Neural-network predictions for possibly hypothetical materials (not simulated directly)

According to ML-r²SCAN, trigonal La₂Ti₅Cu₂Pd₁₂ (P3̄m1) has a bulk elastic modulus of 137 GPa.
According to ML-r²SCAN, tetragonal Si₂TcAg₄Pd₃W₈ (I4mm) has an ωp of 3.49 eV.